Formula & Theory & Interface energy per unit area [J/m2] \\
\hline
MoRh$_3$/AlN(000-1) contact & ML-DFT-r2SCAN & 2.3 \\